Surrogate-model predictions

4H-SiC, vacancy-mediated bismuth diffusion on the carbon sublattice, +2 charge state
functional: ML-predicted DFT-r2SCAN
migration barrier: 6.56 eV